compound	symmetry	system	functional	energy of formation [eV]
Ca$_{8}$Tb$_{2}$PdPt$_{3}$Au$_{3}$	Fm-3m	point defect $\mathrm{V_{Pd}}$[0], Pd-rich chemical potentials	ML-DFT (r2SCAN)	1.63